Surrogate-model predictions.

the Si(111)–ZrRh<sub>3</sub> interface, with segregated Li was studied in ML-r²SCAN with HSE06 band edges (remark: this method failed a lab check), where its Schottky barrier Φ<sub>n</sub> equals 0.58 eV.

Within ML-r²SCAN with HSE06 band edges, the β-Ga<sub>2</sub>O<sub>3</sub>(001)–Be<sub>5</sub>Au interface (remark: this method failed a lab check) is found to have a Schottky barrier Φ<sub>n</sub> of -0.25 eV.

Within ML-r²SCAN with HSE06 band edges, the AlGaN<sub>2</sub>(10-10)–Ta<sub>5</sub>Sb<sub>4</sub> interface (remark: this method failed a lab check) is found to have a Schottky barrier Φ<sub>n</sub> of 1.68 eV.

the 6H-SiC(0001)–ScAg interface was studied in ML-r²SCAN with HSE06 band edges (remark: this method failed a lab check), where its Schottky barrier Φ<sub>n</sub> equals 1.16 eV.